Machine-learning estimates, not calculations

Crystal & Method & Remark & Work of separation [J/m²] \\
\hline
Ir(100)/Ta₂C(0001) & ML-predicted r2SCAN+rVV10 & - & 7.46 \\
P21/c MoO2(100) on Fm-3m LiBr(110) & ML-predicted r2SCAN+rVV10 & this method failed a lab check: work of separation & 0.63 \\
TiAl(001)/Y₂C(0001) & ML-predicted r2SCAN+rVV10 & - & 2.79 \\
I4/mmm NbGa3(001) on Fm-3m Rh(111) & ML-predicted r2SCAN+rVV10 & - & 4.44 \\
CuMnAs(100)/RbSmSe₂(0001) & ML-predicted r2SCAN+rVV10 & this method failed a lab check: work of separation & 0.29 \\
ScSe(100)/InBi(001) & ML-predicted r2SCAN+rVV10 & - & 0.52 \\
Cu(111) on top of NiSi(111) & ML-predicted r2SCAN+rVV10 & this method has passed no lab check, and failed one on pairs that react & 2.99 \\
I-42d AgAlTe2(110) on Cmcm BaZnOS(110) & ML-predicted r2SCAN+rVV10 & - & 0.99 \\
hexagonal Co(101̄1)/Ca₄P₂O(001) & ML-predicted r2SCAN+rVV10 & this method failed a lab check: work of separation & 1.77 \\
Pd₃S(111)/Ru(0001) & ML-predicted r2SCAN+rVV10 & - & 3.39 \\
CuGaS₂(101)/CuAlS₂(101) & ML-predicted r2SCAN+rVV10 & - & 1.77 \\
Mo₃Ge(111)/ZrSe₂(0001) & ML-predicted r2SCAN+rVV10 & this method failed a lab check: work of separation & 1.64 \\